These calculated values have been blurred a little, so none is exact

compound; space group; case; method; remark; result
baddeleyite-type HfO2; -; Al–Ba defect pair (Al_Hf–Ba_Hf); approximate HSE06; "the host may rearrange around Al_Hf–Ba_Hf(0); the host may rearrange around Ba_Hf(0)"; binding energy (positive if they attract) (Al_Hf(0) + Ba_Hf(0) → Al_Hf–Ba_Hf(0)) 1.48 eV
wurtzite GaN; P63mc; Al on Ga's site next to a vacancy of N; approximate HSE06; -; binding energy (positive if they attract) (Fermi level at the conduction band's bottom) -0.41 eV
baddeleyite (ZrO2); -; Hf–Mg defect pair (Hf_Zr–Mg_Zr); approximate HSE06; "the host may rearrange around Hf_Zr–Mg_Zr(+1); the host may rearrange around Mg_Zr(+1)"; binding energy (positive if they attract) (Hf_Zr(0) + Mg_Zr(+1) → Hf_Zr–Mg_Zr(+1)) 0.32 eV